Estimates from a network trained on simulations for materials that may not exist (not first-principles results).

With ML-r2SCAN, we obtain for crystalline Ti₃Tl on top of a-Al₂O₃ (remark: a learned potential made the glass; this method failed a lab check) a WF_eff of 3.78 eV.
Calculations on Y₄SiC₂ (space group F4̄3m, cubic) with ML-r2SCAN+rVV10 yield a predicted electronic band gap of 0.00 eV.
Calculations on crystalline W₃Ag on top of a-Al₂O₃, with 4.5 O/nm² at the interface with ML-r2SCAN (remark: a learned potential made the glass) yield an unrelaxed work of separation of 2.05 J m-2.
Calculations on amorphous Sb15Ge10S75 with ML-HSE06 (remark: a learned potential made the glass) yield a predicted Eg excluding tail states of 2.48 eV.
With ML-DD-RSH-CAM, we obtain for the N_S defect in ZnCu₂GeS₄ (space group I4̄2m, tetragonal) (remark: further charges may be stable) a transition level ε(0/-) measured from the VBM of 1.30 eV.
With ML-r2SCAN, we obtain for Zn₇MgZr₂ (space group P4̄m2, tetragonal) a shear modulus of elasticity of 42.1 GPa.
With ML-r2SCAN, we obtain for melt-quenched amorphous Fe₀.₄₈Ti₀.₂₉P₀.₂₃ (remark: a learned potential made the glass) a formation energy per atom of -0.41 eV/atom.
With ML-r2SCAN on a learned potential's paths, we obtain for mercury diffusion via vacancies in HgTi₂ (space group P3̄1m, trigonal) (path: the easiest) a migration barrier of 0.88 eV.